Machine-learning estimates (not first-principles results)

compound & space group & system & method & remark & result \\
\hline
hexagonal intermetallic Ni3ZnInGa & P-6m2 & (0001) surface plane & ML-r2SCAN meta-GGA & - & work function 4.37 eV \\
a-ZrO2/AuSr interface, with 4.5 interfacial O atoms per nm² & - & - & ML-r2SCAN meta-GGA & a learned potential made the glass & unrelaxed work of separation 2.94 J/m² \\
orthorhombic calcium copper magnesium oxide (CaCuMg14O16) & Pmmm & - & ML-r2SCAN meta-GGA & - & electron effective mass 5.2 electron masses \\
tetragonal potassium cesium telluride (KCsTe) & P4/nmm & (001) surface plane & ML-r²SCAN+rVV10 & - & ionization energy 3.23 eV \\
rhombohedral BaTiO3(11-20)/In2Si2O7(010) & - & - & ML-r²SCAN+rVV10 with HSE06 band edges & - & valence offset (film less substrate) 0.68 eV \\
Au(111)/MgSe(100) & - & - & ML-r²SCAN+rVV10 & this method failed a lab check & work of separation 0.81 J/m² \\
tetragonal Hf3SiO8 & I-42m & Hf self-interstitial (Hf_i) & ML-DD-RSH-CAM & further charges may be stable & transition level above valence band (+1/0) 6.16 eV \\
amorphous 37.9Al2O3·62.1CaO & - & - & ML-r2SCAN meta-GGA & a learned potential made the glass & static dielectric constant 10.3 \\
amorphous Si–B–W–O (27.5 at.% Si, 4.4 at.% B, 1.7 at.% W and 66.5 at.% O) & - & - & ML-r²SCAN with HSE06's shift & a learned potential made the glass; this method failed a lab check & estimated Tauc gap 5.86 eV \\
triclinic Ti3Zn4Ge3O16 & P1 & - & ML-r2SCAN meta-GGA & - & static dielectric constant 19.8 \\
Pd(001) in contact with SrVO3(110) & - & - & ML-r²SCAN+rVV10 & this method failed a lab check & work of separation 1.34 J/m² \\
tetragonal manganese tin chloride (MnSn2Cl6) & P42/mnm & - & ML-HSE06 hybrid DFT & - & estimated band gap 3.42 eV \\
orthorhombic yttrium palladium germanide (YPdGe) & Imm2 & (010) surface plane & ML-r2SCAN meta-GGA & - & work function 3.65 eV \\
Be in Pt at 900 K & - & - & ML-r2SCAN meta-GGA & - & free energy of segregation to grain boundaries -0.36 eV \\
CdIn2GeP4 & I-42m & (001) surface, from the bulk band edges & ML-r²SCAN+rVV10 & - & ionization energy 5.00 eV \\
GaSb/AlGaSb (Al content 81.25%) (substrate: AlSb(001)) & - & - & ML-HSE06+SOC & this method failed a lab check & hole barrier from the first layer into the second 0.42 eV \\